Neural-network predictions:

formula; symmetry; method; average electron effective mass [m₀]
I4In2NaRb; No. 10; ML-r²SCAN+rVV10; 0.42
BYNO; No. 87; ML-r²SCAN; 0.76
Li3NaO2; No. 14; ML-r²SCAN; 0.53
AlF6Hg2K; No. 225; ML-r²SCAN+rVV10; 0.62
KTl3(TeO4)2; P-3m1; ML-r²SCAN; 0.69
SrIn2CdBr6; R3; ML-r²SCAN+rVV10; 0.88
Cu2EuF8Na; No. 97; ML-r²SCAN; 25.0
RbKS; Pnma; ML-r²SCAN+rVV10; 0.33
Cl6H6Mn3N3; No. 62; ML-r²SCAN+rVV10; 3.0
Sr2AlSnP; P21/m; ML-r²SCAN+rVV10; 0.43
Ca2CoNbO6; P21/c; ML-r²SCAN+U; 0.83
FrRbSe2; No. 44; ML-r²SCAN+rVV10; 0.50
C12H8CdN10O2; No. 41; ML-r²SCAN+rVV10; 7.0
C11H11N3; No. 5; ML-r²SCAN+rVV10, without spin-orbit coupling, over all directions; 4.7
Br3H9NP13Zr; No. 2; ML-r²SCAN+rVV10; 5.0
Ag6As3InO18Sc4; No. 6; ML-r²SCAN; 0.47
BiI6LiNa2; No. 146; ML-r²SCAN+rVV10; 1.21
Ca3O6Sr; No. 129; ML-r²SCAN+rVV10; 0.89
K3NaO12Ta4; No. 160; ML-r²SCAN; 0.63
AgH4Hf4N3O2; No. 15; ML-r²SCAN+rVV10; 1.28
Nb2O12Pr5; No. 12; ML-r²SCAN; 5.9
As2ClNd5O10; No. 1; ML-r²SCAN; 1.33
C17H18O4; No. 9; ML-r²SCAN+rVV10; 9.1
As2Ge2OSSe3; No. 216; ML-r²SCAN+D4, without spin-orbit coupling, over all directions; 0.36
F5FeMg; No. 14; ML-r²SCAN+U+rVV10; 48
Rb2Sn2S5; Pm; ML-r²SCAN+rVV10; 0.50
MnO6Si2; No. 19; ML-r²SCAN+U; 9.4
KS2SeTlV; No. 12; ML-r²SCAN+rVV10; 3.1
LaYTiO5; P21/m; ML-r²SCAN; 2.60
Fr4NaO12Pu3; No. 229; ML-r²SCAN; 3.5
CrSnRuO6; P42nm; ML-r²SCAN+U; 3.0
MgSe4Tm2; No. 166; ML-r²SCAN; 0.56